Properties predicted by machine learning for real and hypothetical materials (not calculations):

tetragonal SrZr4Pt4(100) slab (#87) | ML-DFT (r2SCAN) | work function 3.11 eV
cubic Pt2ZrAl(210) slab (#225) | ML-DFT (r2SCAN) | work function 4.11 eV
monoclinic MnIrPt2(101) slab (#4) | ML-DFT (r2SCAN) | work function 4.93 eV
tetragonal VBe2C2(100) slab (#93) | ML-DFT (r2SCAN) | work function 4.21 eV